Machine-learning estimates, not calculations

When Cr at an interstitial site directly beside a single Ag atom replacing Zn in InGaZnO4 in P2/m (an ordered alloy) is calculated with surrogate HSE06, the defect-pair binding energy for Ag_Zn(-1) + Cr_i(+1) → Ag_Zn–Cr_i(0) is 0.79 eV.
When the C_O substitutional defect immediately neighbouring the Y_Si substitutional defect in α-quartz SiO2 is calculated with estimated HSE06, the energy released by the reaction C_O(0) + Y_Si(-1) → C_O–Y_Si(-1) is 0.04 eV.
When Mg on Ge's site next to interstitial H in rutile GeO2 is calculated with ML-predicted HSE06, the binding energy for Mg_Ge(0) + H_i(+1) → Mg_Ge–H_i(+1) is 0.73 eV.
When Re occupying one Mg site next to a single S atom replacing O in B1 MgO is calculated with surrogate HSE06, the energy lowering upon pairing, Re_Mg(-1) + S_O(0) → Re_Mg–S_O(-1) is 0.75 eV.
When Sr on the Zn sublattice immediately neighbouring substitutional Ga on the Zn site in zinc-blende ZnS in F-43m is calculated with ML-HSE06, the binding energy when E_F lies at the valence band's top is 0.14 eV.
We ran estimated HSE06 on a single Na interstitial with a single Ga vacancy as its nearest neighbour in cubic GaAs (remark: shallow levels aren't counted) and found that its transition level below conduction band (0/-1) is 1.25 eV.
We ran ML-HSE06 on scandium on the hafnium site next to tungsten substituting for hafnium in polar orthorhombic HfO2 (remark: shallow levels aren't counted) and found that its E(+2/+1) − E_VBM is 0.42 eV.
We ran estimated HSE06 on the Be_Zn-In_Zn pair in wurtzite ZnO and found that its binding energy with the Fermi level at the conduction band's bottom is 0.09 eV.
We ran estimated HSE06 on a Si_O substitution paired with an Y_Ga substitution in β-Ga2O3 in C2/m and found that its binding energy (positive if they attract) (Si_O(+1) + Y_Ga(0) → Si_O–Y_Ga(+1)) is 0.25 eV.
We ran ML-HSE06 on an interstitial F atom next to a single La atom replacing Zn in sphalerite ZnSe and found that its pair binding energy at total charge 0 is 0.75 eV.
When migration of interstitial manganese in LiTaO3 in R3c (rhombohedral, charge +3) is calculated with ML-predicted r2SCAN, the hopping barrier for long-range diffusion is 1.76 eV.
We ran estimated r2SCAN on the Fe interstitial, q = +4 in Al2O3 (corundum) and found that its hopping barrier for long-range diffusion is 4.25 eV.
We ran estimated r2SCAN on diffusing He interstitials in TiN (rock-salt) and found that its long-range migration barrier is 0.7 eV.
When Mn(i) with charge 0 in 4H-SiC is calculated with ML-predicted r2SCAN, the energy barrier for diffusion (excluding formation) is 2.53 eV.
When Be on La's site next to a vacancy of Al in rhombohedral LaAlO3 in R-3c is calculated with ML-HSE06, the binding energy for Be_La(-1) + v_Al(-3) → Be_La–v_Al(-4) is -0.08 eV.
When C on Sr's site next to interstitial Co in tetragonal SrTiO3 is calculated with surrogate HSE06, the binding energy (positive if they attract) (C_Sr(+2) + Co_i(+2) → C_Sr–Co_i(+4)) is 0.88 eV.
When the Lu_Ru–V_Ru complex in hcp Ru is calculated with surrogate r2SCAN, the migration energy is 2.64 eV.
We ran ML-estimated HSE06 on Sr in place of one Al atom next to interstitial Cl in zinc-blende AlAs in F-43m (remark: shallow levels aren't counted) and found that its +2/+1 level, VBM-referenced is 0.04 eV.
When a complex of substitutional K on the Zr site and the Ge-on-Hf substitution at nearest-neighbour separation in HfZrO4 in Pc (an ordered alloy) is calculated with ML-predicted HSE06 (remark: shallow levels aren't counted), the -1/-3 level relative to the VBM is 1.97 eV.
When P on interstitial sites in the +3 charge state in Si3N4 in P63/m (β-phase) is calculated with estimated HSE06, the migration barrier is 0.65 eV.
When one Ag atom in place of a host Si atom as a nearest neighbour of the Ag_Si substitutional defect in silicon is calculated with estimated HSE06, the stabilization energy of the pair in Ag_Si(-1) + Ag_Si(0) → Ag_Si–Ag_Si(-1) is 1.82 eV.
We ran surrogate HSE06 on a defect pair of an interstitial vanadium atom and an interstitial chlorine atom in rutile (TiO$_2$) and found that its binding energy of the complex (energy cost of separating the pair) for Cl$_{\mathrm{i}}$[−] + vanadium$_{\mathrm{i}}$[+] → (Cl$_{\mathrm{i}}$–vanadium$_{\mathrm{i}}$)[0] is 0.5 eV.
We ran ML-predicted HSE06 on Sb on Si's site next to a vacancy of Si in sinoite (Si2N2O) (remark: shallow levels aren't counted) and found that its transition level above valence band (-1/-2) is 3.43 eV.
When the interstitial Y atom in the +1 charge state in InP in F-43m (zinc-blende) is calculated with ML-predicted r2SCAN, the long-range migration barrier is 1.29 eV.
When Ag on La's site next to Ag on La's site in hexagonal La2O3 is calculated with estimated HSE06 (remark: shallow levels aren't counted), the -1/-2 thermodynamic level (from VBM) is 1.33 eV.
When Ga at an O site beside Ca at a Sn site in rutile SnO2 is calculated with ML-HSE06 (remark: shallow levels aren't counted), the +1/-1 level, VBM-referenced is 2.74 eV.
When B on Mo's site next to Mg on Mo's site in bulk 2H-MoS2 is calculated with ML-HSE06 (remark: shallow levels aren't counted), the E_C − ε(0/-1) is 1.11 eV.
When a nearest-neighbor pair of Zn replacing a Ge atom and In replacing a Ge atom in diamond-cubic Ge is calculated with surrogate HSE06 (remark: shallow levels aren't counted), the transition level above valence band (-1/-2) is 0.33 eV.
We ran surrogate HSE06 on the Li_i-Na_i complex in C in Fd-3m and found that its binding energy, neutral complex from neutral partners is 2.96 eV.
When an interstitial Cu atom adjacent to W occupying one Zr site in monoclinic ZrO2 is calculated with estimated HSE06, the complex binding energy, W_Zr(-1) + Cu_i(-1) → W_Zr–Cu_i(-2) is 0.49 eV.
We ran surrogate r2SCAN on the +2 state of the Ti interstitial in In2O3 in Ia-3 (bixbyite) and found that its diffusion barrier is 1.46 eV.
When a single Fe interstitial and Sn at a site normally held by Ga side by side in α-GaN is calculated with estimated HSE06, the binding energy when E_F lies at the valence band's top is -1.33 eV.